compound	theory	remark	interlayer separation energy [J/m²]
bilayer NbIrS4	ML-r2SCAN+rVV10	this method failed a lab check	0.346
bilayer CrSiTe3	ML-r2SCAN+rVV10	this method failed a lab check	0.274
bilayer PdNbSe4	ML-r2SCAN+rVV10	this method failed a lab check	0.376
BL ZnAl2Se4 (SG #186)	ML-r2SCAN+rVV10	this method failed a lab check	0.323
bilayer TaPd2Te3	ML-r2SCAN+rVV10	this method failed a lab check	0.367
bilayer Tb2Te3	ML-r2SCAN+rVV10	this method failed a lab check	0.270
bilayer LaSe3	ML-r2SCAN+rVV10	this method failed a lab check	0.343
bilayer Sr2FeO3Cl	ML-r2SCAN+rVV10	this method failed a lab check	0.349
bilayer ReAg2I6	ML-r2SCAN+rVV10	this method failed a lab check	0.245
bilayer IrNiS4	ML-r2SCAN+rVV10	this method failed a lab check	0.647
bilayer CsF(H2O)2	ML-r2SCAN+rVV10	this method failed a lab check	0.534
bilayer Al2Si5	ML-r2SCAN+rVV10	this method failed a lab check	0.341
bilayer HfNCl	ML-r2SCAN+rVV10	this method failed a lab check	0.251
bilayer TaFe2Te2	ML-r2SCAN+rVV10	this method failed a lab check	0.370
bilayer V2S3	ML-r2SCAN+rVV10	this method failed a lab check	0.356
bilayer Zr5As2Se4	ML-r2SCAN+rVV10	this method failed a lab check	0.382
bilayer ScPS4	ML-r2SCAN+rVV10	this method failed a lab check	0.229
bilayer BaSb2F12	ML-r2SCAN+rVV10	this method failed a lab check	0.284
bilayer Mg(OH)2	ML-r2SCAN+rVV10	this method failed a lab check	0.553
bilayer Zn3Si2O5(OH)4	ML-r2SCAN+rVV10	this method failed a lab check	0.349
bilayer CoSe	ML-r2SCAN+rVV10	this method failed a lab check	0.380
bilayer Fe3S4	ML-r2SCAN+rVV10	this method failed a lab check	0.381
bilayer Cr2NiSe4	ML-r2SCAN+rVV10	this method failed a lab check	0.389
bilayer Ca3Cu2O4Br2	ML-r2SCAN+rVV10	this method failed a lab check	0.301